Machine-learning estimates, not calculations

1. cubic C (space group #227), V_C-mediated Re_C diffusion, diamond-cubic, 2- charge state: estimated r2SCAN migration barrier 6.73 eV
2. ceria (CeO2) (space group Fm-3m), Nb on Ce's site next to Zn on Ce's site: ML-estimated HSE06 (remark: shallow levels aren't counted) E_CBM - E(−/2−) 0.13 eV